Machine-learning estimates for real and hypothetical materials (not simulated directly).

ML-r2SCAN, from the Fermi surface run on NiCo2Te4 [Fd-3m, No. 227] finished: mean plasma frequency = 2.71 eV